Approximate values from a learned model for possibly hypothetical materials

crystal, space group, method, result
MnSb3, P31m, ML-DFT-r2SCAN, 400–700 nm absorption cross section per volume of a sphere in water in the small-particle limit 12.2 μm²/μm³
Hf5GaFe2CoSi, Pmm2, ML-DFT-r2SCAN, volume per atom 16.9 Å³/atom
Hf5AlC2, Pbcn, ML-DFT-r2SCAN, reflectivity at 550 nm 44.6 %
orthorhombic Sc8Ta13P3C13, "Cmcm, No. 63", ML-DFT-r2SCAN, real part ε_1 of the complex permittivity for 633 nm light 3.6